Predictions of a model fitted to DFT for materials that may not exist:

Calculations on orthorhombic SiGe₃O₃ [#62] (absolute temperature 300 K) with ML-r2SCAN yield a phonon frequency below which 90% of the heat is carried of 138 1/cm.